Properties predicted by machine learning for possibly hypothetical materials (not simulated directly):

crystal; theory; remark; work of separation with slabs frozen at the interface geometry [J/m2]
crystalline Ti3TaC4 on amorphous HfSiO4 with 2 O/nm² between them; ML-r2SCAN; a learned potential made the glass; 1.96